Surrogate-model predictions

With ML-HSE06, we obtain for As on In's site next to Si on In's site in zinc-blende InP (F-43m) a binding energy with pair and constituents neutral of 0.19 eV. With surrogate HSE06, we obtain for the nearest-neighbour configuration of Sr substituting for Ga and In substituting for Ga in wurtzite GaN (remark: shallow levels aren't counted) a 0/-1 thermodynamic level below the CBM of 2.51 eV. Calculations on the +2 state of vacancy-mediated Si_P (V_P partner) in zinc-blende GaP with ML-predicted r2SCAN yield a kinetic barrier to long-range diffusion of 2.44 eV. With ML-estimated HSE06, we obtain for the Be_Si-Co_i complex in 4H-SiC a complex binding energy for total charge +1 of 2.62 eV. With surrogate HSE06, we obtain for the Bi_Si-Mn_i pair in Si-I a neutral binding energy of 0.44 eV. With surrogate HSE06, we obtain for a complex of a C_O substitution and a F_i interstitial in HfZrO4 (Pc) (an ordered alloy) a complex binding energy for total charge +4 of 2.12 eV. With ML-estimated HSE06, we obtain for Sr on Hf's site next to interstitial K in monoclinic HfO2 (P21/c) a binding energy (positive if they attract) (Sr_Hf(-2) + K_i(+1) → Sr_Hf–K_i(-1)) of 0.72 eV. With ML-predicted HSE06, we obtain for the O monovacancy as a nearest neighbour of the La_Be substitutional defect in wurtzite BeO a binding energy (positive if they attract) (La_Be(+1) + v_O(0) → La_Be–v_O(+1)) of 2.6 eV. Calculations on Zr at an Al site paired with a C_i interstitial in α-Al2O3 with ML-predicted HSE06 yield an energy released by the reaction Zr_Al(+1) + C_i(0) → Zr_Al–C_i(+1) of 0.93 eV. With ML-estimated HSE06, we obtain for substitutional P on the Te site in the first coordination shell of the K interstitial in zinc-blende CdTe a fixed-charge binding energy (q = 0) of 0.49 eV. Calculations on Ga on Si's site next to Na on Si's site in alpha-quartz SiO2 with ML-HSE06 yield a binding energy at E_F = mid-gap of -0.46 eV. With surrogate r2SCAN, we obtain for migration of interstitial phosphorus in AlAs (F-43m) (zinc-blende, charge +1) a migration energy of 0.84 eV.